# Approximate values from a learned model for possibly hypothetical materials (not first-principles results)

With ML-r²SCAN, we obtain for Ca$_2$Ni$_3$SnGe (space group Pmma) a ΔH$_f$ of -0.5 eV/atom.